Learned estimates of DFT results for materials that may not exist.

Within an ML model of the study of adsorption in HSE06 (starting from r2SCAN's structures), PdGaAs(331) in F$\bar{4}$3m, no. 216 is found to have a sulfur adsorption energy calculated with the HSE06 hybrid functional of -0.30 eV. Within ML-DFT (r2SCAN), the (110) surface of MgCoZn in P4122 is found to have a work function φ of 3.80 eV. Within ML-DFT (r2SCAN), In2Bi14Mo7WO48 in Pnma is found to have an electron effective mass m* of 2.21 m0. Within ML-r2SCAN+rVV10 with HSE06 band edges, cubic lithium chloride (100) deposited on cubic xenon(110) is found to have a ΔE$_{v}$ (film relative to the substrate) of 0.14 eV. RbZr$_{2}$(PO$_{4}$)$_{3}$ (rubidium zirconium phosphate) in R$\bar{3}$c, no. 167 was studied in ML-DFT (r2SCAN), where its effective mass of holes equals 3.09 m0. the niobium disulfide/ML bismuth selenide contact was studied in ML-r2SCAN+rVV10 with HSE06 band edges (remark: this method failed a lab check), where its electron injection barrier equals 0.52 eV. cubic cadmium oxide (100) deposited on cubic ScNiSb(100) was studied in ML-r2SCAN+rVV10 with HSE06 band edges, where its ΔE$_{v}$ (film relative to the substrate) equals -1.90 eV. V$_{3}$Ir$_{8}$W$_{3}$(01$\bar{1}$) in P1, no. 1 was studied in ML-DFT (r2SCAN), where its work function φ equals 4.92 eV. Neutral V$_{\mathrm{O}}$ in Ca$_{12}$YNb$_{3}$O$_{16}$ in R3m, no. 160 (O-rich limit) was studied in ML-DFT (r2SCAN), where its defect formation enthalpy ΔH$_{f}$ equals 6.60 eV. ZrIr$_{2}$ in contact with zinc selenide (001) was studied in ML-r2SCAN with HSE06 band edges (remark: this method failed a lab check), where its electron injection barrier equals 1.04 eV. Within ML-r2SCAN+rVV10, monolayer Sb2Te3 on NiSi2(111) is found to have a work of separation without relaxation of 0.59 J m-2. Within ML-DFT (r2SCAN), Sr6CaZr(BO3)6 in R-3 is found to have a static dielectric constant of 11.8.